# Properties predicted by machine learning for possibly hypothetical materials

Within ML-r²SCAN, La2Rh3CuNb4 (P-4m2) is found to have a cohesive energy of the solid of 5.74 eV/atom. Within ML-r²SCAN, Sr2La2P5IrS6O14 (P-1) is found to have an estimated electronic band gap Eg with SOC included of 2.77 eV.